Surrogate-model predictions

Within surrogate r²SCAN+rVV10, Th(111) deposited on Ta4N5(100) is found to have an interface separation energy of 3.27 J/m^2.
LaRh(111) deposited on MoSi2(001) was studied in surrogate r²SCAN+rVV10, where its interface separation energy equals 3.01 J/m^2.
Hf(0001) deposited on TaIrTe4(001) was studied in surrogate r²SCAN+rVV10, where its interface separation energy equals 1.7 J/m^2.
Nb(100) deposited on SrSnO3(010) was studied in surrogate r²SCAN+rVV10 (remark: this method failed a lab check: work of separation), where its interface separation energy equals 3.55 J/m^2.
Within surrogate r²SCAN+rVV10, Mo2B(101) deposited on CuRhO2(10-14) (remark: this method failed a lab check: work of separation) is found to have an interface separation energy of 3.57 J/m^2.
Within surrogate r²SCAN+rVV10, P63/mmc Hf2S(10-12) on P21/c Ag2SiS3(001) (remark: this method failed a lab check: work of separation) is found to have an interface separation energy of 2.08 J/m^2.
Within surrogate r²SCAN+rVV10, BaMoO3(110) deposited on Sb2Se3(100) (remark: this method failed a lab check: work of separation) is found to have an interface separation energy of 0.81 J/m^2.
In4Te3(010) deposited on cubic CdSe(110) was studied in surrogate r²SCAN+rVV10, where its interface separation energy equals 0.37 J/m^2.
Pnma Ru4Si3(001) on Pnma Ru2Si(100) was studied in surrogate r²SCAN+rVV10, where its interface separation energy equals 4.98 J/m^2.
SrMg2N2(0001) deposited on cubic GaN(111)A was studied in surrogate r²SCAN+rVV10, where its interface separation energy equals 2.56 J/m^2.
VRh3(100) deposited on SrMoO4(001) was studied in surrogate r²SCAN+rVV10 (remark: this method failed a lab check: work of separation), where its interface separation energy equals 1.91 J/m^2.
YF3(010) deposited on Tm2O2S(01-11) was studied in surrogate r²SCAN+rVV10, where its interface separation energy equals 0.71 J/m^2.
Within surrogate r²SCAN+rVV10, P63/mmc Zr2InN(0001) on P63/mmc Hf(0001) is found to have an interface separation energy of 4.15 J/m^2.
Within surrogate r²SCAN+rVV10, CoGe(001) deposited on AlB2(10-12) is found to have an interface separation energy of 3.48 J/m^2.
K2SnCl6(100) deposited on LiC(011) was studied in surrogate r²SCAN+rVV10, where its interface separation energy equals 0.23 J/m^2.
Within surrogate r²SCAN+rVV10, ScPt3(100) deposited on AlInAs2(001) [zincblende (100)] (remark: this method failed a lab check: work of separation) is found to have an interface separation energy of 2.21 J/m^2.
Within surrogate r²SCAN+rVV10, CoSi(110) covered by Na(110) (remark: this method has passed no lab check, and failed one on pairs that react) is found to have a work of interfacial separation per unit area of 1.5 J/m^2.
MoGe2(001) deposited on RuSi(100) was studied in surrogate r²SCAN+rVV10 (remark: this method failed a lab check: work of separation), where its interface separation energy equals 3.58 J/m^2.
Within surrogate r²SCAN+rVV10, TiAlN2(110) [rock salt (100)] deposited on FeCo(110) is found to have an interface separation energy of 2.4 J/m^2.
Within surrogate r²SCAN+rVV10, TiSi2(001) [Fddd] deposited on SrSn2As2(0001) is found to have an interface separation energy of 1.11 J/m^2.
Within surrogate r²SCAN+rVV10, HfSi2(111) covered by Cu3Au(111) (remark: this method has passed no lab check, and failed one on pairs that react) is found to have a work of interfacial separation per unit area of 2.67 J/m^2.
Within surrogate r²SCAN+rVV10, FePt(101) deposited on IrGe(001) is found to have an interface separation energy of 2.8 J/m^2.
I-42m Zr3GeO8(001) on F-43m BN(100) was studied in surrogate r²SCAN+rVV10, where its interface separation energy equals 4.39 J/m^2.
Within surrogate r²SCAN+rVV10, ScTaO4(010) deposited on InTaO4(010) is found to have an interface separation energy of 2.19 J/m^2.
Within surrogate r²SCAN+rVV10, R-3 BiI3(0001) on Pnma YCuS2(100) is found to have an interface separation energy of 0.28 J/m^2.
Within surrogate r²SCAN+rVV10, Rh(100) deposited on Ba2HfS4(101) (remark: this method failed a lab check: work of separation) is found to have an interface separation energy of 2.34 J/m^2.
NbRu(101) deposited on tetragonal ZrO2(100) was studied in surrogate r²SCAN+rVV10 (remark: this method failed a lab check: work of separation), where its interface separation energy equals 2.29 J/m^2.
Within surrogate r²SCAN+rVV10, TaC(100) deposited on Ti2AlN(10-10) is found to have an interface separation energy of 1.64 J/m^2.
Fe3Al2Si4(010) deposited on Nb5Se4(100) was studied in surrogate r²SCAN+rVV10, where its interface separation energy equals 1.95 J/m^2.
HfGe2(001) deposited on ZrSi2(010) was studied in surrogate r²SCAN+rVV10, where its interface separation energy equals 2.64 J/m^2.
NbSb2(20-1) deposited on Ag2BaSnSe4(001) was studied in surrogate r²SCAN+rVV10 (remark: this method failed a lab check: work of separation), where its interface separation energy equals 0.51 J/m^2.
Pm-3m CoGa(110) on R-3m LaCuO2(01-12) was studied in surrogate r²SCAN+rVV10 (remark: this method failed a lab check: work of separation), where its interface separation energy equals 1.04 J/m^2.